# Neural-network predictions

monolayer GaS on Hf(10-10) by ML-r2SCAN+rVV10 -> unrelaxed work of separation W_sep 6.13 J/m^2
HfN(100) contact to single-layer SnSe2 by ML-r2SCAN+rVV10 -> unrelaxed work of separation W_sep 2.98 J/m^2
VN(100) contact to single-layer BiOCl by ML-r2SCAN+rVV10 -> unrelaxed work of separation W_sep 0.42 J/m^2
monolayer SnO on Cu3Au(111) by ML-r2SCAN+rVV10 -> unrelaxed work of separation W_sep 1.19 J/m^2
TiTe2 contact to single-layer BiOCl by ML-r2SCAN+rVV10 -> unrelaxed work of separation W_sep 0.22 J/m^2
TiSe2 contact to single-layer InSe by ML-r2SCAN+rVV10 -> unrelaxed work of separation W_sep 0.24 J/m^2
Cr(110) contact to single-layer MoSi2N4 by ML-r2SCAN+rVV10 -> unrelaxed work of separation W_sep 0.98 J/m^2
Rh(100) contact to single-layer MoSSe (S side down) by ML-r2SCAN+rVV10 -> unrelaxed work of separation W_sep 1.87 J/m^2
Ru(0001) contact to single-layer Sb2Te3 by ML-r2SCAN+rVV10 -> unrelaxed work of separation W_sep 1.99 J/m^2
Ta(110) contact to single-layer GaS by ML-r2SCAN+rVV10 -> unrelaxed work of separation W_sep 4.96 J/m^2
Cu3Au(111) contact to single-layer GaTe by ML-r2SCAN+rVV10 -> unrelaxed work of separation W_sep 0.73 J/m^2
monolayer WSSe (Se side down) on In(001) by ML-r2SCAN+rVV10 -> unrelaxed work of separation W_sep 0.38 J/m^2
Al(111) contact to single-layer GaS by ML-r2SCAN+rVV10 -> unrelaxed work of separation W_sep 0.30 J/m^2
monolayer ZrS2 on Ta2Se by ML-r2SCAN+rVV10 -> unrelaxed work of separation W_sep 0.43 J/m^2
RuO2(110) contact to single-layer BiOI by ML-r2SCAN+rVV10 -> unrelaxed work of separation W_sep 0.39 J/m^2
Co(0001) contact to single-layer h-BN by ML-r2SCAN+rVV10 -> unrelaxed work of separation W_sep 0.86 J/m^2
As(0001) contact to single-layer WSi2N4 by ML-r2SCAN+rVV10 -> unrelaxed work of separation W_sep 0.27 J/m^2
Pd(100) contact to single-layer SnSe2 by ML-r2SCAN+rVV10 -> unrelaxed work of separation W_sep 2.59 J/m^2
Ag(110) contact to single-layer SnSe2 by ML-r2SCAN+rVV10 -> unrelaxed work of separation W_sep 1.09 J/m^2
Bi(0001) contact to single-layer SnS2 by ML-r2SCAN+rVV10 -> unrelaxed work of separation W_sep 0.32 J/m^2
monolayer SnSe on Pb(100) by ML-r2SCAN+rVV10 -> unrelaxed work of separation W_sep 0.48 J/m^2
monolayer MoTe2 on Bi(0001) by ML-r2SCAN+rVV10 -> unrelaxed work of separation W_sep 0.30 J/m^2
TaN(100) contact to single-layer MoSi2N4 by ML-r2SCAN+rVV10 -> unrelaxed work of separation W_sep 0.85 J/m^2
Td-MoTe2 contact to single-layer Sb2Te3 by ML-r2SCAN+rVV10 -> unrelaxed work of separation W_sep 0.27 J/m^2